Machine-learning estimates.

Compound; Space group; Theory; Conduction band spin splitting parameter α_c [eV Å]
Ca2BaF6; P41212, No. 92; ML-r2SCAN + SOC; 0.069
W2ZrBa2N6; R-3m, No. 166; ML-r2SCAN + SOC; 0.000
Zr6H13CN11O3; P63/m; ML-r2SCAN + SOC; 0.000
Ca3Mg6Sb2AsI9; P-1; ML-r2SCAN + SOC; 0.000
ZnBa2Br6; P21/c, No. 14; ML-r2SCAN + SOC; 0.000
Bi11MnF36; C2; ML-r2SCAN + SOC; 0.170
La3GaO3S3; P-1, No. 2; ML-r2SCAN + SOC; 0.000
CrAlBa2Te5; Cmc21, No. 36; ML-r2SCAN + SOC; 0.263
PdCuO2; Cmce, No. 64; ML-r2SCAN + SOC; 0.000
CuK2Rb3Sb2; R-3m, No. 166; ML-r2SCAN + SOC; 0.000
Ce2H2I3Cl; P3m1, No. 156; ML-r2SCAN + SOC; 0.127
rubidium tantalate; R3c, No. 161; ML-r2SCAN + SOC; 0.249